Fd-3m Y2Ti2O7(110) on Pnma La2TiO5(001) was studied in ML-r2SCAN+rVV10 (remark: this method failed a lab check), where its W$_{sep}$ equals 1.78 J/m2.

BaO(100) (Fm-3m) covered by GdNbO$_{4}$(010) (C2/c), coincidence cell 2 was studied in ML-r2SCAN+rVV10 (remark: this method failed a lab check), where its W$_{sep}$ equals 0.81 J/m2.